ML estimates for possibly hypothetical materials (not first-principles results)

Calculations on a film of SnO(001) [P4/nmm] on CaGeN2(110) [I-42d] with ML-r2SCAN+rVV10 with HSE06 band edges yield a valence band offset ΔEv (positive if lower in CaGeN2) of 1.08 eV. Calculations on Pmc21 AlInN2(010) [wurtzite (10-10)] on Fm-3m BaO(100) with ML-r2SCAN+rVV10 with HSE06 band edges yield a valence band offset ΔEv (positive if lower in BaO) of 0.43 eV. Calculations on a film of Sc2O3(100) [Ia-3] on Cd2GeAs4(001) [Pnma] with ML-r2SCAN+rVV10 with HSE06 band edges yield a valence band offset ΔEv (positive if lower in Cd2GeAs4) of -3.12 eV. Calculations on a film of LiF(100) [Fm-3m] on CuBSe2(101) [I-42d] with ML-r2SCAN+rVV10 with HSE06 band edges yield a valence band offset ΔEv (positive if lower in CuBSe2) of -5.20 eV.